Task: estimate the ML-r2SCAN result for V3Ni on amorphous ZrO2 with 2 O/nm² between them (remark: a learned potential made the glass; this method failed a lab check).
Answer: Φ_m,eff 3.97 eV

Task: estimate the ML-r2SCAN result for a crystalline W3Ti gate electrode on a-SiO2 (remark: a learned potential made the glass; this method failed a lab check).
Answer: Φ_m,eff 4.19 eV

Q: What does ML-r2SCAN give for a BaMn gate electrode on a-HfO2 (remark: a learned potential made the glass; this method failed a lab check)?
A: The Φ_m,eff is 3.27 eV.

Q: What does ML-r2SCAN give for largely disordered Sr on amorphous Al2O3 (remark: a learned potential made the glass; this method failed a lab check)?
A: The Φ_m,eff is 3.17 eV.

Q: What does ML-r2SCAN give for a crystalline Ta3WN4 gate electrode on a-HfO2 (remark: a learned potential made the glass; this method failed a lab check)?
A: The Φ_m,eff is 4.70 eV.

Q: What does ML-r2SCAN give for an In3Mo gate electrode on a-HfO2 (remark: a learned potential made the glass; this method failed a lab check)?
A: The Φ_m,eff is 3.98 eV.

Q: What does ML-r2SCAN give for an Al3Co gate electrode on a-HfO2, interfacial oxygen 4.5 nm⁻² (remark: a learned potential made the glass; this method failed a lab check)?
A: The Φ_m,eff is 3.56 eV.

Task: estimate the ML-r2SCAN result for a crystalline TiWN2 gate electrode on a-HfSiO4 (remark: a learned potential made the glass; this method failed a lab check).
Answer: Φ_m,eff 3.97 eV

Task: estimate the ML-r2SCAN result for Ta3Y on amorphous Al2O3 (remark: a learned potential made the glass; this method failed a lab check).
Answer: Φ_m,eff 3.45 eV

Task: estimate the ML-r2SCAN result for a largely disordered MgRu gate electrode on a-HfSiO4, interfacial oxygen 7 nm⁻² (remark: a learned potential made the glass; this method failed a lab check).
Answer: Φ_m,eff 4.05 eV

Task: estimate the ML-r2SCAN result for a crystalline Hf3WC4 gate electrode on a-SiO2 (remark: a learned potential made the glass; this method failed a lab check).
Answer: Φ_m,eff 3.84 eV

Task: estimate the ML-r2SCAN result for VZr on amorphous Al2O3 (remark: a learned potential made the glass; this method failed a lab check).
Answer: Φ_m,eff 3.63 eV